README: all listed values are machine-learned estimates of what the stated method would give and should not be cited as calculations or measurements. Some random noise has been added.

The short answer is that the ML-HSE06 binding energy (positive if they attract) (between neutral defects) for the complex formed by a hydrogen interstitial and a substitutional arsenic atom in diamond-cubic Ge (Fd-3m) is 0.2 eV.
When a pair made of the vanadium interstitial and substitutional Cr in diamond cubic Si is treated with ML-HSE06, the binding energy (positive if they attract) (between neutral defects) is 2.7 eV.
Estimated solute segregation energy (energy with the dopant at its preferred interface site less that with it in the semiconductor) for the Re/Si(110) interface with sulfur at an interstitial site (remark: an idealized interface) (ML-r2SCAN): -2.1 eV.
Estimated relaxed separation energy per unit area for spinel-type MgGa₂O₄(001) coated with Co(0001), with fluorine at 1/2 monolayer coverage at the boundary (remark: not checked against measurements) (ML-r2SCAN): about 0.46 J m⁻².
We report the ML-HSE06 pairing energy for neutral pair from neutral constituents (energy cost of separating the pair) for the Ba_Ge-Ta_Ge associate in diamond-cubic germanium as 2.5 eV.
For the best-site segregation energy for one oxygen atom in an interstitial position placed at the Sc₂Pt (relaxed from COD 2106085)-on-Si(001) interface (remark: an idealized interface), the ML-r2SCAN value is -2.21 eV.
Question: For Al₂O₃(0001) (corundum type) coated with Ag(111), with hydrogen at 0.42 monolayer coverage at the boundary (remark: this method failed a lab check: a work of adhesion's change between two substrates), what is the relaxed work of separation (impurity left on the energetically preferred surface) in ML-r2SCAN+rVV10? Answer: 0.62 J m⁻².
What does ML-HSE06 give for the binding energy of the complex (positive means attraction) for neutral pair from neutral constituents of Si on Ga's site next to Te on As's site in zinc-blende GaAs (F-43m)? 0.0 eV.
Within ML-r2SCAN, the interfacial work of separation for In(101) on C49-type ZrSi₂(001) with nitrogen at 1.36 monolayer coverage where the two meet (remark: not checked against measurements) comes to about 0.68 J m⁻².
If ML-r2SCAN is used for a film of Pb(001) on lithium niobate-type LiNbO₃(112̄0) with 7.3e14 chlorine atoms per square centimetre at the interface (remark: not checked against measurements), the resulting separation energy per unit area (after relaxation, impurity kept on the side that minimizes the energy) is about 0.4 J m⁻².
Going by ML-r2SCAN, the minimum segregation energy (interface minus semiconductor interior, at the most favourable site) for the B_i defect at the Mo (bcc)/Si(111) interface (remark: an idealized interface) should be -4.2 eV.
If ML-r2SCAN+rVV10 is used for a film of Mo(110) on X1 oxyorthosilicate-type La₂SiO₅(100) with 3/4 ML of boron at the interface (remark: this method failed a lab check: a work of adhesion's change between two substrates), the resulting work of separation (relaxed, with the impurity staying on whichever surface gives the lower energy) is about 1.67 J m⁻².
For the E_bind (neutral pair from neutral constituents, > 0 is attractive) of the (Pt_i–Mo_Ca) defect complex in calcium difluoride (Fm-3m, cubic), ML-HSE06 yields 1.97 eV.
If you need the E_b (isolated defects minus complex) for neutral defects for Si_As-Ta_i in CuAu-I ordered GaInAs2 (ordered arrangement of the alloy atoms), ML-HSE06 gives 1.9 eV.
Estimated work of separation for a layer of Au(111) on a substrate of rutile-type SnO₂(101) with carbon impurities at 3.7e14 cm⁻² sandwiched between them (remark: this method failed a lab check: a work of adhesion's change between two substrates) (ML-r2SCAN+rVV10): about 0.2 J m⁻².
